Compound & Functional & Interfacial dipole [eV] \\
\hline
R-3m PdCoO$_{2}$(0001) on top of P-6c2 BaTiSi$_{3}$O$_{9}$(0001) & ML-r2SCAN+rVV10 & -0.10 \\
Cmc21 SrBi2Ta2O9(100) on Pnma Sr2Si(001) & ML-r2SCAN+rVV10 & 2.84 \\
P2$_{1}$/m molybdenum ditelluride (001) on top of I4$_{1}$/amd zirconium silicate (110) & ML-r2SCAN+rVV10 & -0.15 \\
P4$_{2}$/mnm zinc fluoride (100) on top of Fd-3m germanium(100), coincidence cell 2 & ML-r2SCAN+rVV10 & 0.72 \\
R-3m BaSiF6(11-20) on F-43m AlSb(111)B & ML-r2SCAN+rVV10 & -1.15 \\
I4/mmm Ba2ZrS4(001) on I-42m Cu2ZnGeSe4(101) & ML-r2SCAN+rVV10 & -1.66 \\
C2/m arsenic telluride (201) on top of P-42$_{1}$m AgYTe$_{2}$(100) & ML-r2SCAN+rVV10 & -0.33 \\
Fm-3m gold(111) on top of R-3m cesium oxide (10-14) & ML-r2SCAN+rVV10 & 3.19 \\